Learned estimates of DFT results for known or invented materials.

Within ML-r2SCAN meta-GGA, crystalline NbZrN2 on amorphous Al2O3 (remark: a learned potential made the glass) is found to have an unrelaxed W_sep of 1.16 J/m2. Within an ML model of the study of adsorption in HSE06+D4 (starting from r²SCAN's structures), the monoclinic Hf2Ta11Ti5As12C6(001) surface [C2, no. 5] is found to have an energy change on oxygen adsorption using the HSE06 hybrid functional with Grimme's D4 dispersion of -0.66 eV.